Provenance: each value below was estimated by a machine-learned model emulating the named method, and none was calculated or measured. Some random noise has been added.

For one Be atom in place of a host Ge atom with one Ca atom in place of a host Ge atom as its nearest neighbour in Ge (remark: all defects neutral), we find the estimated HSE06 binding energy to be 1.29 eV.
According to estimated r2SCAN, the interface segregation energy (lowest-energy interface site minus semiconductor bulk site) for substitutional N on the Si site where IrGe meets SiGe(110) (remark: an idealized interface) equals -1.8 eV.
Entry for interstitial H at the Nb (bcc)/SiGe(110) interface (remark: an idealized interface): estimated r2SCAN bulk-to-interface segregation energy = -1.5 eV.
Next is one Bi atom in place of a host Zr atom in the first coordination shell of the Ag interstitial in ZrO2 (P21/c), where estimated HSE06 puts the neutral-pair binding energy at 1.17 eV.
Entry for the first-neighbour pair formed by Sr at a site normally held by Cd and Li at a site normally held by Cd in CdTe (F-43m) (remark: all defects neutral): estimated HSE06 defect-pair binding energy = 0.48 eV.
Question: For the nearest-neighbour configuration of a single Br atom replacing C and O on the C sublattice in SiC (P63mc), what is the binding energy (energy released when two neutral defects form a neutral pair) in estimated HSE06? Answer: about 0.9 eV.
For the CuAu(101)/ZnF2(110) (rutile structure) interface with an amount of B equivalent to 0.70 ML (remark: not checked against measurements), the relaxed interfacial work of separation at the estimated r2SCAN level of theory is 0.1 J/m².
The estimated r2SCAN value of the segregation energy (minimum dopant energy over interface sites minus its energy within the semiconductor) for substitutional As on the Si site at the interface that Si(001) forms with PtZn (remark: an idealized interface) is about -1.2 eV.
Entry for the nearest-neighbour pair of a single B atom replacing Si and an extra Co atom between lattice sites in SiGe, ordered as zinc blende (the real alloy is random) (remark: all defects neutral): estimated HSE06 defect-pair binding energy = 0.5 eV.
Estimated HSE06 puts the pair binding strength (energy by which the neutral pair lies below its separate neutral constituents) for the P-on-Ga substitution and interstitial vanadium on neighbouring sites in GaSb at 1.5 eV.
For a single P3V defect in silicon with an interstitial C atom attached, estimated HSE06 gives the trapping energy (energy released when the neutral cluster binds one more neutral interstitial) as 2.1 eV.
With estimated HSE06, the pair binding energy (neutral charge states, negative if unbound) for Al substituting for Sc and an empty Sc lattice site on neighbouring sites in bixbyite Sc2O3 is -0.2 eV.
What does estimated HSE06 give for the stepwise interstitial binding energy of Fe at an interstitial site held at a single Sb3V defect in germanium (remark: all defects neutral)? 3.0 eV.
Applied to the complex formed when an extra N atom between lattice sites joins a vacant site bordered by four Ge in substitutional positions in Si, estimated HSE06 gives the interstitial detachment energy (cost of moving the added interstitial far from the cluster, all species neutral) as 2.7 eV.
Property: pair binding energy (neutral charge states, negative if unbound); system: substitutional Fe on the Ge site and one N atom in an interstitial position in adjacent positions in the germanium lattice; estimated HSE06 value: 1.76 eV.
Question: For the Sn_Ge substitutional defect with Ga at a site normally held by Ge as its nearest neighbour in Ge (Fd-3m), what is the pair binding strength (energy by which the neutral pair lies below its separate neutral constituents) in estimated HSE06? Answer: 0.33 eV.
